{"compound": "ScSi on top of diamond(100)", "method": "ML-r2SCAN", "interface energy [J/m²]": 3.27}